Machine-learning estimates, not calculations

* monoclinic ZrO2 [P2_1/c, #14], lutetium substituting for zirconium neighboring tungsten substituting for zirconium: estimated DFT-HSE06 binding energy (positive if they attract) (Lu_Zr(-1) + W_Zr(0) → Lu_Zr–W_Zr(-1)) 0.1 eV
* wurtzite AlN [P63mc], Ge on Al's site next to interstitial C: ML-predicted DFT-HSE06 binding energy (positive if they attract) (Ge_Al(+1) + C_i(+1) → Ge_Al–C_i(+2)) -0.52 eV